{"formula": "Y5Co2Cu", "sg": "Pmn21", "xc": "ML-r2SCAN", "shear modulus [GPa]": 19.1}
{"formula": "Ba2AlPaS6", "sg": "P21/c", "xc": "ML-r2SCAN", "ε_s": 20.0}
{"formula": "ScPt in contact with InGaP2(110)", "xc": "ML-r2SCAN with HSE06 band edges", "remark": "this method failed a lab check", "Schottky barrier height for electrons [eV]": 0.69}
{"formula": "amorphous Al-Si-Ta-O-N (cation ratio Al:Si:Ta = 42:39:19, N/(N+O) = 0.34)", "xc": "ML-r2SCAN", "remark": "a learned potential made the glass", "predicted energy gap including band tails [eV]": 2.73}
{"formula": "Tl3PO4", "sg": "P63", "xc": "ML-r2SCAN", "average electron effective mass [m₀]": 0.61}
{"formula": "Si1−xGex (x = 0.4375)/Si0.78125Ge0.1875Sn0.03125 heterojunction, coherently strained to (001)-oriented Si0.75Ge0.25", "xc": "ML-HSE06 with spin–orbit coupling", "remark": "this method failed a lab check", "conduction-band edge of Si0.78125Ge0.1875Sn0.03125 above that of Si0.5625Ge0.4375 [eV]": -0.11}
{"formula": "Ta2Co on AlN(0001)", "xc": "ML-r2SCAN with HSE06 band edges", "remark": "this method failed a lab check", "Schottky barrier height for electrons [eV]": 2.72}
{"formula": "Ga3W2S7", "sg": "P-6", "xc": "ML-evGW0", "predicted electronic band gap [eV]": 2.19}